formula & symmetry & method & efficiency of an ideal solar cell 0.5 μm thick by direct absorption [%] \\
\hline
K$_{3}$AcNb$_{2}$O$_{8}$ (potassium actinium niobium oxide) & P2$_{1}$, no. 4 & ML-r2SCAN shifted to the HSE06 gap & 0.1 \\